A fitted model's guesses for possibly hypothetical materials (not simulated directly)

With ML-DFT-HSE06, we obtain for Na₂In₂IrO₆ (C2/m) an estimated band gap of 1.3 eV.
Calculations on K₂ZnGeH(SH)S₃ (P1̄) with ML-DFT-HSE06 yield an estimated band gap of 4.0 eV.
With ML-DFT-HSE06, we obtain for NbSiTe (P4/nmm) an estimated band gap of 0.0 eV.
With ML-evGW0, we obtain for LaInS₂ (R3̄m) an estimated band gap of 2.6 eV.
Calculations on SrPt₂Bi₂ (P2₁/m) with ML-DFT-HSE06 yield an estimated band gap of 0.0 eV.
With ML-DFT-HSE06, we obtain for BaLa₂RuO₇ (P2₁/c) an estimated band gap of 1.5 eV.
With ML-DFT-HSE06, we obtain for BiBa₂SbO₆ (P2₁) an estimated band gap of 3.0 eV.
With ML-DFT-HSE06, we obtain for K₃NaTcAgO₆ (C2/m) an estimated band gap of 1.9 eV.
With ML-DFT-HSE06, we obtain for Zr(Te₂O₅)(TeO₄) (Cc) an estimated band gap of 4.0 eV.
Calculations on Rb₆Si₂SnTe₆Se₃ (P1̄) with ML-DFT-HSE06 yield an estimated band gap of 2.2 eV.
Calculations on ZnMnCr₂F₈ (C2/m) with ML-DFT-HSE06 yield an estimated band gap of 3.2 eV.
With ML-DFT-HSE06, we obtain for Ru2OS3 (P21) an estimated band gap of 1.4 eV.
With ML-DFT-HSE06, we obtain for Fr₂TlVF₆ (Fm3̄m) an estimated band gap of 3.7 eV.
Calculations on MgZn3Te4 (C2) with ML-HSEsol yield an estimated band gap of 2.4 eV.
Calculations on AlAs₄W₃Se₁₃ (P4̄2₁c) with ML-GW (G₀W₀@r2SCAN) yield an estimated band gap of 1.3 eV.
Calculations on Ba₁₆Y₈Zr₇Nb₄₂MoO₆ (C2/m) with ML-DFT-HSE06 yield an estimated band gap of 0.0 eV.
With ML-DD-r2SCANH with spin-orbit coupling, we obtain for Ac₂Mn₂O₇ (Fd3̄m) an estimated band gap of 2.1 eV.
Calculations on Sr₃La₂Ge₃N₈ (C2) with ML-DFT-HSE06 yield an estimated band gap of 3.4 eV.
Calculations on TaMn₂Si₁₂Sb₃Te₁₈ (P2₁/m) with ML-DFT-HSE06 yield an estimated band gap of 0.3 eV.
Calculations on Ca₂LuSbO₆ (Fm3̄m) with ML-DFT-HSE06 yield an estimated band gap of 5.1 eV.
With ML-DFT-HSE06, we obtain for Zr2RuNiBi2 (I-42d) an estimated band gap of 0.8 eV.
With ML-GW (G₀W₀@HSE06), we obtain for Tl₂Sn₂Se₅ (C2/c) an estimated band gap of 1.9 eV.
Calculations on LaAlGe₃O₉ (R3̄) with ML-DFT-HSE06 yield an estimated band gap of 5.6 eV.
Calculations on CrTa₈Mo₃O₃₂ (P1) with ML-DFT-HSE06 yield an estimated band gap of 3.1 eV.